Surrogate-model predictions

Formula, Space group, System, Functional, Remark, Result
baddeleyite (ZrO2), -, single Si atom replacing Zr in the first coordination shell of the S_O substitutional defect, ML-predicted HSE06, shallow levels aren't counted, charge transition level (+4/+2) below the conduction band minimum 3.4 eV
4H-SiC, -, Cl interstitial next to interstitial Cl, estimated HSE06, shallow levels aren't counted, +2/0 transition level relative to the CBM (downward) 1.29 eV
2H-MoS2, P63/mmc, Hf_Mo substitution next to P at a S site, ML-estimated HSE06, shallow levels aren't counted, depth of the -1/-2 level below the CBM 0.68 eV
zinc-blende GaAs, F-43m, nearest-neighbour pair of Hf occupying one Ga site and Si on the Ga sublattice, estimated HSE06, shallow levels aren't counted, ε(+2/+1) measured down from the conduction band edge 0.03 eV
HfZrO4, Pc, "Fe on the Zr sublattice paired with an interstitial H atom at nearest-neighbour distance, an ordered alloy", ML-estimated HSE06, shallow levels aren't counted, +1/0 level below the conduction band minimum 4.6 eV
2H-WS2, P63/mmc, Se occupying one S site as a nearest neighbour of Y occupying one W site, ML-predicted HSE06, shallow levels aren't counted, 0/-1 transition level relative to the CBM (downward) 1.26 eV
β-Si3N4, -, B on the Si sublattice next to C on the Si sublattice, surrogate HSE06, shallow levels aren't counted, -2/-3 thermodynamic level below the CBM 1.13 eV
anatase TiO2, -, As on O's site next to Sr on Ti's site, ML-HSE06, shallow levels aren't counted, charge transition level (+5/+3) below the conduction band minimum 1.85 eV
zinc-blende ZnSe, -, nearest-neighbour configuration of the Ag-on-Zn substitution and the Al_Zn substitutional defect, estimated HSE06, shallow levels aren't counted, +1/0 transition level relative to the CBM (downward) 2.3 eV
orthorhombic Si2N2O, -, first-neighbour pair formed by In on the Si sublattice and a single As atom replacing O, surrogate HSE06, shallow levels aren't counted, +3/+1 level below the conduction band minimum 5.8 eV
bulk hexagonal BN, -, nearest-neighbor pair of a Ni_i interstitial and substitutional Si on the B sublattice, ML-predicted HSE06, shallow levels aren't counted, 0/-1 level below the conduction band minimum 1.69 eV
hexagonal La2O3, -, Si on O's site next to interstitial Fe, surrogate HSE06, shallow levels aren't counted, +6/+5 transition level relative to the CBM (downward) 3.19 eV